Rough figures, taken from calculations and perturbed at random

wurtzite AlN, C atom occupying a N site; approximate HSE06 (remark: C_N(+4) may not be converged); thermodynamic charge transition level (+4/+1) from the valence band: 0.35 eV
monoclinic HfO2 [P21/c], vacant O site adjacent to the C-on-O substitution; approximate HSE06; thermodynamic charge transition level (-1/-2) from the valence band: 4.68 eV
cubic diamond (C), P-on-C substitution paired with the Si-on-C substitution at nearest-neighbour distance; approximate HSE06; +1/-1 thermodynamic level (from VBM): 4.59 eV
wurtzite GaN, first-neighbour pair formed by the Al-on-Ga substitution and an empty N lattice site; approximate HSE06; transition level above valence band (+1/0): 2.91 eV
hafnon, HfSiO4, vacancy on the Hf site paired with an extra, interstitial H atom; approximate HSE06 (remark: the host may rearrange around v_Hf–H_i(+2); the host may rearrange around v_Hf–H_i(+1)); position of the +2/+1 level above the VBM: 0.6 eV
cubic BN, vacancy on the N sublattice and Mg substituting for B side by side; approximate HSE06; location of ε(+1/0) above the valence band edge: 0.57 eV
MgO [Fm-3m], B on the Mg sublattice paired with Na on the Mg sublattice at nearest-neighbour distance; approximate HSE06; thermodynamic 0/-1 level above the valence band: 6.48 eV
monoclinic Ga2O3, Zn in place of one Ga atom beside substitutional Ti on the Ga sublattice; approximate HSE06; transition level above valence band (0/-1): 4.19 eV
baddeleyite (ZrO2), substitutional Al on the Zr site and a single Cl atom replacing O on neighbouring sites; approximate HSE06 (remark: the host may rearrange around Al_Zr–Cl_O(+4)); +4/0 ionization level above the VBM: 0.37 eV
α-Al2O3, F on the O sublattice next to Ca occupying one Al site; approximate HSE06; transition level above valence band (+1/0): 0.17 eV
α-quartz SiO2, 1NN complex of B on the Si sublattice with the B_Si substitutional defect; approximate HSE06; -1/-2 charge-state transition energy above the VBM: 3.91 eV
4H-SiC, nearest-neighbor pair of substitutional boron on the silicon sublattice and an aluminum atom occupying a silicon site; approximate HSE06; ε(0/-1) − E_V: 0.23 eV
hexagonal La2O3 [P-3m1], Zr on La's site next to a vacancy of La; approximate HSE06 (remark: the host may rearrange around Zr_La–v_La(0)); 0/-2 thermodynamic level (from VBM): 2.31 eV
rutile GeO2, Al on Ge's site next to Al on Ge's site; approximate HSE06; location of ε(-1/-2) above the valence band edge: 1.05 eV
Hf0.5Zr0.5O2 in hafnia's polar orthorhombic form, with Hf and Zr in alternate (001) planes, Ta at a site normally held by Hf paired with a single Y atom replacing Hf at nearest-neighbour distance; approximate HSE06 (remark: some electrons of Ta_Hf–Y_Hf(-4) may be the host's own; some electrons of Ta_Hf–Y_Hf(-5) may be the host's own; Ta_Hf–Y_Hf(-5) may not be converged); -4/-5 charge-state transition energy above the VBM: 5.52 eV